{"compound": "Ca2La3Nb3O14", "space_group": "P1", "method": "ML-r²SCAN", "estimated band gap Eg [eV]": 3.6}
{"compound": "Ba4BiAlO8", "space_group": "Cmmm", "method": "ML-HSE06", "ε∞": 4.0}
{"compound": "junction between AlAs and Al0.25In0.75P on a (001) GaAs substrate", "method": "ML-HSE06 with spin–orbit coupling", "remark": "this method failed a lab check", "valence band offset of AlAs with respect to In0.75Al0.25P [eV]": 0.0}
{"compound": "La3Ge2Br3O7", "space_group": "Ama2", "method": "ML-r²SCAN", "formation energy from the elements [eV atom⁻¹]": -2.7}